These calculated values have been blurred a little, so none is exact

crystal & symmetry & system & functional & migration energy in the (0 0 1) plane [eV] \\
\hline
AlN & P63mc & Fe migration by the vacancy mechanism, wurtzite, on Al's site, paired with a vacancy of Al, charge -3, unpaired electrons: 5 & approximate DFT (r2SCAN) & 2.43 \\